Approximate values: calculated results with some random noise added.

The approximate HSE06 functional places the transition level above valence band (-2/-3) for a complex of a Ti-for-Al substitution and a Si-for-Al substitution (Ti(Al)–Si(Al)) in alpha-Al2O3 (R-3c, #167) at about 8.23 eV.
Approximate r2SCAN transition level above valence band (+2/+1) for a complex of an As-for-N substitution and an As-for-N substitution (As(N)–As(N)) in wurtzite GaN: about 0.53 eV.
For a complex of a Si-for-B substitution and an Al-for-B substitution (Si(B)–Al(B)) in h-BN (P6_3/mmc, #194), we find the approximate HSE06 transition level above valence band (+1/0) to be about 3.3 eV.
Going by approximate PBE0, the transition level above valence band (+7/+6) for N on O's site next to a vacancy of O in monoclinic ZrO2 (P21/c) (remark: the host may rearrange around N_O–v_O(+7); N_O–v_O(+7) may not be converged; N_O–v_O(+6) may not be converged) should be about 1.03 eV.
We report the approximate r2SCAN transition level above valence band (+1/0) for a complex of interstitial H and a La-for-Zr substitution (H(i)–La(Zr)) in monoclinic ZrO2 (P2_1/c, #14) as 0.3 eV.
Estimated transition level above valence band (+4/+2) for a complex of a N-for-O substitution and an Al-for-La substitution (N(O)–Al(La)) in A-La2O3 (approximate HSE06): 1.74 eV.
With the approximate r2SCAN functional, the transition level above valence band (0/-2) for a complex of a Mg-for-Al substitution and a Ge-for-Al substitution (Mg(Al)–Ge(Al)) in alpha-Al2O3 (R-3c, #167) works out to about 5.41 eV.
Approximate r2SCAN transition level above valence band (+1/0) for a C-for-Si substitution (C(Si)) in β-Si3N4: -0.47 eV.
Next is O on P's site next to Si on Ga's site in zinc-blende GaP (F-43m), where approximate HSE06 puts the transition level above valence band (+2/0) at about 1.0 eV.
For a complex of a Se vacancy and a Cl-for-Se substitution (V(Se)–Cl(Se)) in zinc-blende ZnSe (remark: the host may rearrange around Cl_Se–v_Se(+1)), the transition level above valence band (+3/+1) expected from approximate r2SCAN is about 0.34 eV.
Within approximate PBE0, the transition level above valence band (+2/0) for a complex of interstitial H and a Hf-for-Y substitution (H(i)–Hf(Y)) in bixbyite Y2O3 comes to about 3.6 eV.
The transition level above valence band (+2/0) for a complex of an O vacancy and an In-for-Ga substitution (V(O)–In(Ga)) in monoclinic Ga2O3, according to approximate PBE0, is 2.82 eV.
In the case of a complex of a Li-for-Ga substitution and an In-for-Ga substitution (Li(Ga)–In(Ga)) in wurtzite GaN (P6_3mc, #186), the transition level above valence band (+1/0) from approximate r2SCAN is 0.0 eV.
Here the transition level above valence band (+3/+2) for a complex of a Sc-for-Hf substitution and a C-for-O substitution (Sc(Hf)–C(O)) in ordered Hf0.5Zr0.5O2 (Pc, #7, ordered alloy) (remark: the host may rearrange around C_O–Sc_Hf(+3)) is given by approximate PBE0 as 3.56 eV.
At the approximate HSE06 level, the transition level above valence band (+5/+3) for a complex of a N-for-O substitution and a F-for-O substitution (N(O)–F(O)) in monoclinic ZrO2 (remark: F_O–N_O(+5) may not be converged) is 1.25 eV.
